Surrogate-model predictions

| compound | theory | remark | work of separation W$_{sep}$ [J/m^2] |
|---|---|---|---|
| Fd-3m HfMo2(100) on Fm-3m BaO(100) | ML-estimated r²SCAN+rVV10 | this method failed a lab check: work of separation | 2.33 |
| rhombohedral NaRhO$_{2}$(10$\bar{1}$4) with a cubic TiW(100) [bcc (100)] overlayer | ML-estimated r²SCAN+rVV10 | this method failed a lab check: work of separation | 4.41 |
| rhombohedral Bi$_{2}$Se$_{3}$(0001) with a bcc K(110) overlayer | ML-estimated r²SCAN+rVV10 | this method failed a lab check: work of separation | 0.88 |
| face-centered cubic Ni(100) with a cubic FeNi$_{3}$(111) overlayer | ML-estimated r²SCAN+rVV10 | - | 4.28 |
| R-3m Sr3V2O8(01-12) on P63mc InN(10-10) | ML-estimated r²SCAN+rVV10 | - | 1.47 |
| I4/mmm ZrAl3(001) on P4/nmm ThOSe(001) | ML-estimated r²SCAN+rVV10 | this method failed a lab check: work of separation | 1.01 |
| Pnma LaScO3(100) on Fd-3m Co3O4(110) | ML-estimated r²SCAN+rVV10 | - | 2.63 |
| hexagonal Si$_{3}$N$_{4}$(10$\bar{1}$0) with a rhombohedral SnSb$_{2}$Te$_{4}$(0001) overlayer | ML-estimated r²SCAN+rVV10 | - | 0.72 |
| orthorhombic Bi$_{2}$SiO$_{5}$(100) with a cubic ZnS(110) overlayer | ML-estimated r²SCAN+rVV10 | - | 0.7 |
| cubic SnF$_{3}$(100) with an orthorhombic SrBi$_{2}$Ta$_{2}$O$_{9}$(100) overlayer | ML-estimated r²SCAN+rVV10 | - | 0.81 |
| tetragonal SrNb$_{4}$O$_{6}$(001) with a body-centered tetragonal In(001) overlayer | ML-estimated r²SCAN+rVV10 | - | 0.88 |
| R-3m LiCoO2(10-14) on Cmc21 BaMgF4(010) | ML-estimated r²SCAN+rVV10 | - | 0.86 |
| I4/mcm Zr2Ni(110) on Fm-3m SnTe(100) | ML-estimated r²SCAN+rVV10 | this method failed a lab check: work of separation | 2.55 |
| rhombohedral InBO$_{3}$(10$\bar{1}$4) with a trigonal Er$_{2}$O$_{2}$Se(0001) overlayer | ML-estimated r²SCAN+rVV10 | - | 1.32 |
| monoclinic Cu$_{2}$SiS$_{3}$(010) with a cubic BN(110) overlayer | ML-estimated r²SCAN+rVV10 | - | 1.11 |
| ZrN(001)–NiAl(110) interface | ML-estimated r²SCAN+rVV10 | this method has passed no lab check, and failed one on pairs that react | 2.36 |
| Pd-terminated PdCoO$_{2}$(0001)–K(110) interface | ML-estimated r²SCAN+rVV10 | this method has passed no lab check, and failed one on pairs that react | 1.43 |
| antiperovskite Sr$_{3}$BiN(110) with a cubic LaNi$_{2}$(110) overlayer | ML-estimated r²SCAN+rVV10 | this method failed a lab check: work of separation | 1.64 |
| Pm-3m LuPd(110) on I41md TaAs(001) | ML-estimated r²SCAN+rVV10 | - | 3.32 |
| tetragonal CsN$_{3}$(100) with a 413 MAX phase AlTi$_{4}$N$_{3}$(0001) overlayer | ML-estimated r²SCAN+rVV10 | this method failed a lab check: work of separation | 1.15 |
| P-421c Pd4S(100) on P63/mmc Be(10-10) | ML-estimated r²SCAN+rVV10 | - | 4.29 |
| Pm-3m ScPd3(100) on P21/c Ca3WO6(001) | ML-estimated r²SCAN+rVV10 | this method failed a lab check: work of separation | 2.15 |
| orthorhombic ZrSi(001) with a tetragonal Ta$_{2}$Se(001) overlayer | ML-estimated r²SCAN+rVV10 | - | 0.91 |
| P63/mmc CuS(0001) on I41/amd Sn(100) | ML-estimated r²SCAN+rVV10 | - | 1.07 |